Values estimated by a neural network for real and hypothetical materials.

## fcc Cu, dilute Ti solute
ML-DFT (r2SCAN) results
enthalpy of dissolution of the solute from its elemental form: 0.26 eV

## Hf (P6_3/mmc, No. 194), dilute In solute
ML-DFT (r2SCAN) results
enthalpy of dissolution of the solute from its elemental form: -0.57 eV

## Ag (P6_3/mmc, No. 194), dilute Al solute
ML-DFT (r2SCAN) results
enthalpy of dissolution of the solute from its elemental form: -0.16 eV

## Mo (Im-3m, No. 229), dilute Cr solute
ML-DFT (r2SCAN) results
enthalpy of dissolution of the solute from its elemental form: 0.20 eV

## Al (Fm-3m, No. 225), dilute Ti solute
ML-DFT (r2SCAN) results
enthalpy of dissolution of the solute from its elemental form: -1.15 eV

## La (P6_3/mmc, No. 194), dilute V solute
ML-DFT (r2SCAN) results
enthalpy of dissolution of the solute from its elemental form: 1.03 eV

## body-centered cubic W, dilute Sn solute
ML-DFT (r2SCAN) results
enthalpy of dissolution of the solute from its elemental form: 1.84 eV

## Mg (Fm-3m), dilute Hf solute
ML-DFT (r2SCAN) results
enthalpy of dissolution of the solute from its elemental form: 0.83 eV

## Sc (P6_3/mmc, No. 194), dilute Mn solute
ML-DFT (r2SCAN) results
enthalpy of dissolution of the solute from its elemental form: 0.29 eV